Learned estimates of DFT results for known or invented materials.

Within ML-HSE06 + SOC, In0.5Ga0.5Sb/In0.1875Ga0.8125Sb on Al0.5Ga0.5Sb(001) (remark: this method failed a lab check) is found to have a conduction band offset ΔEc (positive if lower in the first layer) of 0.01 eV.